Surrogate-model predictions

According to ML-estimated r2SCAN+rVV10, Ti3Al(0001)/Cu(110) has a work of interfacial separation of 3.84 J m-2.
According to ML-estimated r2SCAN+rVV10, Gd2BiO2(001)/ThO2(110) (remark: this method failed a lab check: work of separation) has a work of interfacial separation of 1.97 J m-2.
At the ML-estimated r2SCAN+rVV10 level, P-3m1 SnS2(0001) on Fm-3m Na2Se(111) shows a work of interfacial separation of 0.3 J m-2.
According to ML-estimated r2SCAN+rVV10, CoSn(10-10)/SnSb2Te4(0001) (remark: this method failed a lab check: work of separation) has a work of interfacial separation of 1 J m-2.